ML-r2SCAN+rVV10 predicts that a-Si$_{27.3}$Ge$_6$O$_{66.7}$ (remark: a learned potential made the glass) has a Young's modulus of 64 GPa. ML-r2SCAN gives FeCoGa metallic glass (atomic ratio Fe:Co:Ga = 48:34:18) (remark: a learned potential made the glass; the modulus is about 15% above a fully relaxed glass's) a Young's modulus of 141 GPa. ML-r2SCAN gives amorphous Co76P20Si4 (remark: a learned potential made the glass; the modulus is about 15% above a fully relaxed glass's) a Young's modulus of 169 GPa. ML-r2SCAN+rVV10 gives a-YAsS (atomic ratio Y:As:S = 39:7:54) (remark: a learned potential made the glass) a Young's modulus of 62 GPa. ML-r2SCAN+rVV10 gives amorphous Si49Ca26Al13B12 oxynitride with 28% N (remark: a learned potential made the glass) a Young's modulus of 94 GPa. ML-r2SCAN predicts that MoYZrW metallic glass (atomic ratio Mo:Y:Zr:W = 48:20:16:16) (remark: a learned potential made the glass; the modulus is about 15% above a fully relaxed glass's) has a Young's modulus of 88 GPa. ML-r2SCAN+rVV10 predicts that a-In$_3$S$_7$ (remark: a learned potential made the glass) has a Young's modulus of 31.6 GPa. ML-r2SCAN+rVV10 gives a-InSiTe (atomic ratio In:Si:Te = 50:13:37) (remark: a learned potential made the glass) a Young's modulus of 34.0 GPa. ML-r2SCAN+rVV10 predicts that a-Si–Mg–O–N (33.8 at.% Si, 1.4 at.% Mg, 56.4 at.% O and 8.4 at.% N) (remark: a learned potential made the glass) has a Young's modulus of 89 GPa. ML-r2SCAN+rVV10 predicts that a-Hf$_{25}$Ti$_{4.7}$Si$_{3.7}$O$_{66.7}$ (remark: a learned potential made the glass) has a Young's modulus of 136 GPa. ML-r2SCAN+rVV10 predicts that a-Si–Sn–Al–O (20.6 at.% Si, 7.6 at.% Sn, 6.2 at.% Al and 65.6 at.% O) (remark: a learned potential made the glass) has a Young's modulus of 77 GPa. ML-r2SCAN+rVV10 gives a-Y–Ta–O–N (25.5 at.% Y, 14.3 at.% Ta, 32.5 at.% O and 27.7 at.% N) (remark: a learned potential made the glass) a Young's modulus of 117 GPa. ML-r2SCAN+rVV10 gives a-Zr–La–Si–O (19.1 at.% Zr, 8.7 at.% La, 7 at.% Si and 65.2 at.% O) (remark: a learned potential made the glass) a Young's modulus of 105 GPa. ML-r2SCAN+rVV10 gives amorphous Si50Y50 oxide (remark: a learned potential made the glass) a Young's modulus of 93 GPa. ML-r2SCAN+rVV10 gives amorphous Si55Sb45 oxide (remark: a learned potential made the glass) a Young's modulus of 61 GPa. ML-r2SCAN+rVV10 gives a-Ta–La–Hf–O (18.7 at.% Ta, 11.9 at.% La, 1.6 at.% Hf and 67.8 at.% O) (remark: a learned potential made the glass) a Young's modulus of 88 GPa. ML-r2SCAN gives NiCuB metallic glass (atomic ratio Ni:Cu:B = 56:22:22) (remark: a learned potential made the glass; the modulus is about 15% above a fully relaxed glass's) a Young's modulus of 124 GPa. ML-r2SCAN+rVV10 predicts that a-TaGeSe (atomic ratio Ta:Ge:Se = 29:51:20) (remark: a learned potential made the glass) has a Young's modulus of 80 GPa. ML-r2SCAN+rVV10 predicts that a-Y–B–O–N (29.9 at.% Y, 16.1 at.% B, 24.3 at.% O and 29.7 at.% N) (remark: a learned potential made the glass) has a Young's modulus of 103 GPa. ML-r2SCAN+rVV10 gives amorphous Zr56Sr19La13Lu12 oxide (remark: a learned potential made the glass) a Young's modulus of 104 GPa. ML-r2SCAN+rVV10 predicts that a-Zr–La–W–Ge–O (13.4 at.% Zr, 12.4 at.% La, 6 at.% W, 1.7 at.% Ge and 66.6 at.% O) (remark: a learned potential made the glass) has a Young's modulus of 87 GPa. ML-r2SCAN+rVV10 gives amorphous Si54Ca22Ta12P12 oxide (remark: a learned potential made the glass) a Young's modulus of 64 GPa. ML-r2SCAN+rVV10 gives amorphous Co58Sr24Al18 oxide (remark: a learned potential made the glass) a Young's modulus of 75 GPa. ML-r2SCAN+rVV10 predicts that amorphous Hf55Si23Ge22 oxide (remark: a learned potential made the glass) has a Young's modulus of 101 GPa. ML-r2SCAN+rVV10 gives a-MoBC (atomic ratio Mo:B:C = 28:33:39, 1.859 g/cm3) (remark: a learned potential made the glass) a Young's modulus of 190 GPa. ML-r2SCAN+rVV10 gives a-Si:H (59 at.% Si and 41 at.% H, 2.240 g/cm3) (remark: a learned potential made the glass) a Young's modulus of 91 GPa. ML-r2SCAN+rVV10 predicts that a-CSe (atomic ratio C:Se = 78:22, 1.867 g/cm3) (remark: a learned potential made the glass) has a Young's modulus of 105 GPa. ML-r2SCAN gives MoZrB metallic glass (atomic ratio Mo:Zr:B = 70:8:22) (remark: a learned potential made the glass; the modulus is about 15% above a fully relaxed glass's) a Young's modulus of 194 GPa. ML-r2SCAN+rVV10 gives amorphous Zr oxynitride with 5% N (remark: a learned potential made the glass) a Young's modulus of 142 GPa. ML-r2SCAN predicts that amorphous Zr75Al16Ni9 (remark: a learned potential made the glass; the modulus is about 15% above a fully relaxed glass's) has a Young's modulus of 80 GPa. ML-r2SCAN+rVV10 predicts that a-ZrAsTe (atomic ratio Zr:As:Te = 83:6:11) (remark: a learned potential made the glass) has a Young's modulus of 80 GPa. ML-r2SCAN+rVV10 gives amorphous Cu57Fe32Al11 oxide (remark: a learned potential made the glass) a Young's modulus of 86 GPa.